Output of a DFT surrogate for materials that may not exist (not simulated directly)

[ML-r2SCAN shifted to the HSE06 gap] Rb6GaP3 [P-1]: birefringence Δn at 589 nm = 0.68
[ML-r2SCAN] W2CoIr [P4/mmm]: cohesive energy with SOC = 6.65 eV atom⁻¹
[ML-r2SCAN] MnCuBi [P4/nmm]: modulus of the electron spin polarization P(EF) = 0.1 %
[ML-r2SCAN] V10In4RhW [P-1]: atomisation energy per atom = 4.44 eV atom⁻¹
[ML-HSE06] GeH2TeBr2 [Cmc21]: predicted minimum direct energy gap = 2.59 eV
[ML-r2SCAN shifted to the HSE06 gap] CaCuAs2O7 [P21/c]: direct absorption edge (α = 10 μm⁻¹) = 4.91 eV
[ML-r2SCAN] La5Au [Cmmm]: DOS at EF = 1.21 per eV per atom
[ML-r2SCAN] Sr2PdPtAl4 [Amm2]: S-wave velocity VS = 2.60 km/s